Estimates from a network trained on simulations for known or invented materials (not simulated directly):

[ML-r²SCAN+rVV10 with HSE06 band edges] film of P3221 SiO2(10-10) on P3221 SiO2(10-11), lattice match 3: Ev(film) - Ev(substrate) = -0.10 eV
[ML-r²SCAN+rVV10 with HSE06 band edges] film of P4/nmm Ba2OTe(001) on R-3m KDyS2(10-14) (remark: 4f levels left out): Ev(Ba2OTe) - Ev(KDyS2) = 0.76 eV
[ML-r²SCAN+rVV10 with HSE06 band edges] film of R-3m SmSI(0001) on P-3m1 Mg3Sb2(0001) (remark: 4f levels left out): Ev(SmSI) - Ev(Mg3Sb2) = -2.99 eV
[ML-r²SCAN+rVV10 with HSE06 band edges] R3m GeTe(11-20) on I-42m Cu2HgSiTe4(103): Ev(GeTe) - Ev(Cu2HgSiTe4) = 0.24 eV
[ML-r²SCAN+rVV10 with HSE06 band edges] film of I-4 Cu2ZnGeTe4(100) on P63mc ZnO(11-20): Ev(Cu2ZnGeTe4) - Ev(ZnO) = 2.03 eV
[ML-r²SCAN+rVV10 with HSE06 band edges] film of P42/nmc HfO2(100) on Cmc21 Rb2S3(100): Ev(HfO2) - Ev(Rb2S3) = -2.58 eV
[ML-r²SCAN+rVV10 with HSE06 band edges] film of P63/mmc WSe2(0001) on I-4 ZnGa2S4(100): Ev(WSe2) - Ev(ZnGa2S4) = 2.84 eV
[ML-r²SCAN+rVV10 with HSE06 band edges] film of P4/nmm BaHBr(001) on I4/mmm Ba4Sb2O(001): Ev(BaHBr) - Ev(Ba4Sb2O) = -2.57 eV
[ML-r²SCAN+rVV10 with HSE06 band edges] film of Fm-3m MgO(100) on R-3m SrCN2(01-12): Ev(MgO) - Ev(SrCN2) = -0.84 eV
[ML-r²SCAN+rVV10 with HSE06 band edges] P63mc ZnS(10-10) [4H polytype] on R-3m KSmS2(10-14) (remark: 4f levels left out): Ev(ZnS) - Ev(KSmS2) = 0.05 eV
[ML-r²SCAN+rVV10 with HSE06 band edges] film of Ima2 Ba2In2O5(100) on Fm-3m CaS(100): Ev(Ba2In2O5) - Ev(CaS) = 0.91 eV
[ML-r²SCAN+rVV10 with HSE06 band edges] film of P21/c Ag2SiS3(10-1) on P42/mnm FeF2(101): Ev(Ag2SiS3) - Ev(FeF2) = -0.24 eV
[ML-r²SCAN+rVV10 with HSE06 band edges] P-4m2 InGaAs2(001) [zincblende (100)] on Pnma SrCaGe(001): Ev(InGaAs2) - Ev(SrCaGe) = -0.32 eV
[ML-r²SCAN+rVV10 with HSE06 band edges] I-42d SiO2(101) on I-42d CuBS2(103): Ev(SiO2) - Ev(CuBS2) = -3.48 eV
[ML-r²SCAN+rVV10 with HSE06 band edges] film of P-4m2 AlInAs2(100) [zincblende (110)] on Pa-3 PtAs2(110): Ev(AlInAs2) - Ev(PtAs2) = -0.27 eV
[ML-r²SCAN+rVV10 with HSE06 band edges] R-3 MnTiO3(01-12) on Pmn21 AgCu2PS4(010): Ev(MnTiO3) - Ev(AgCu2PS4) = -0.49 eV
[ML-r²SCAN+rVV10 with HSE06 band edges] film of Pnma NaMgF3(001) on Cmc21 K2S3(010): Ev(NaMgF3) - Ev(K2S3) = -5.17 eV
[ML-r²SCAN+rVV10 with HSE06 band edges] film of P63mc ZnO(10-10) on F-43m SiC(111)B, lattice match 3: Ev(ZnO) - Ev(SiC) = -1.72 eV
[ML-r²SCAN+rVV10 with HSE06 band edges] film of Fd-3m Ge(100) on P4/nmm PrOCl(001), lattice match 2 (remark: 4f levels left out): Ev(Ge) - Ev(PrOCl) = 3.41 eV
[ML-r²SCAN+rVV10 with HSE06 band edges] film of Fm-3m K2S(110) on P63/mmc Al5C3N(0001): Ev(K2S) - Ev(Al5C3N) = -1.05 eV
[ML-r²SCAN+rVV10 with HSE06 band edges] film of P21/m TiS3(10-1) on R-3m MgB9N(10-11), lattice match 2: Ev(TiS3) - Ev(MgB9N) = 0.39 eV
[ML-r²SCAN+rVV10 with HSE06 band edges] P21/c TaON(100) on Fd-3m Si(100), fit 2: Ev(TaON) - Ev(Si) = -2.35 eV
[ML-r²SCAN+rVV10 with HSE06 band edges] film of I4/mmm Na4OI2(001) on Ia-3 Sc2O3(100): Ev(Na4OI2) - Ev(Sc2O3) = 1.81 eV
[ML-r²SCAN+rVV10 with HSE06 band edges] Pm-3m SrTiO3(110) on R-3m YOF(0001): Ev(SrTiO3) - Ev(YOF) = 0.44 eV
[ML-r²SCAN+rVV10 with HSE06 band edges] film of Fm-3m HgF2(110) on C2/c NdNbO4(010) (remark: 4f levels left out): Ev(HgF2) - Ev(NdNbO4) = -0.87 eV
[ML-r²SCAN+rVV10 with HSE06 band edges] film of R-3m RbLaS2(10-14) on F-43m CdTe(110), lattice match 2: Ev(RbLaS2) - Ev(CdTe) = -1.01 eV
[ML-r²SCAN+rVV10 with HSE06 band edges] film of Pmc21 ScAlN2(010) [wurtzite (10-10)] on P-3m1 Ge2Sb2Te5(0001), lattice match 2: Ev(ScAlN2) - Ev(Ge2Sb2Te5) = -0.88 eV
[ML-r²SCAN+rVV10 with HSE06 band edges] P21/m Zn3Mo2O9(001) on Pnma GeS(100), fit 2: Ev(Zn3Mo2O9) - Ev(GeS) = -2.27 eV
[ML-r²SCAN+rVV10 with HSE06 band edges] film of Pm-3m SrTiO3(100) on R-3m YOF(0001): Ev(SrTiO3) - Ev(YOF) = 0.66 eV
[ML-r²SCAN+rVV10 with HSE06 band edges] film of F-43m GaN(110) on R-3m KHoS2(0001) (remark: 4f levels left out): Ev(GaN) - Ev(KHoS2) = -2.57 eV
[ML-r²SCAN+rVV10 with HSE06 band edges] film of P21/c La2SiO5(010) on Fd-3m Ge(111): Ev(La2SiO5) - Ev(Ge) = -3.49 eV
[ML-r²SCAN+rVV10 with HSE06 band edges] P42/mnm FeGa3(001) on I41/amd NbBO4(100): Ev(FeGa3) - Ev(NbBO4) = 3.31 eV